Estimated by a model fitted to DFT

At the ML-estimated r2SCAN+rVV10 level, rhombohedral Pt3Te4(0001) on an orthorhombic GeS(100) substrate (remark: this method failed a lab check: work of separation) shows an ideal work of separation (W_sep) of 0.39 J/m2. At the ML-estimated r2SCAN+rVV10 level, Ru(0001) on MoSi2(101) (molybdenum disilicide structure) (remark: this method has passed no lab check, and failed one on pairs that react) shows a separation work of 4.6 J/m2. At the ML-estimated r2SCAN+rVV10 level, P21/c Pt5Se4(001) on P42/mnm SnO2(100) (remark: this method failed a lab check: work of separation) shows an ideal work of separation (W_sep) of 0.64 J/m2. At the ML-estimated r2SCAN+rVV10 level, hexagonal MoC(10-10) on a rhombohedral MgB9N(0001) substrate (remark: this method failed a lab check: work of separation) shows an ideal work of separation (W_sep) of 4.6 J/m2. At the ML-estimated r2SCAN+rVV10 level, the Ca-ended orthorhombic perovskite-type CaZrO3(010)–Al(111) interface (remark: this method failed a lab check: a work of adhesion's change between two substrates) shows a separation work of 1.22 J/m2. According to ML-estimated r2SCAN+rVV10, rhombohedral LaAlO3(0001) on an InSe(0001) [P-6m2] substrate has an ideal work of separation (W_sep) of 0.29 J/m2. According to ML-estimated r2SCAN+rVV10, Be(0001) on TiSi2(111) (C54 structure) (remark: this method has passed no lab check, and failed one on pairs that react) has a separation work of 1.94 J/m2. According to ML-estimated r2SCAN+rVV10, R-3m NaInSe2(01-12) on P-3m1 Li2CeP2(0001) has an ideal work of separation (W_sep) of 0.38 J/m2.